# Machine-learning estimates

ML-HSE06 hybrid DFT run on C26H36N2O2 in P-1, no. 2 finished: predicted VBM–CBM gap = 3.88 eV
ML-HSE06 hybrid DFT run on Al2V4O13 in C2/m, no. 12 finished: predicted VBM–CBM gap = 2.68 eV